solid solution of osmium in tantalum at a temperature of 450 K; ML-DFT-r2SCAN; grain boundary segregation free energy: -0.40 eV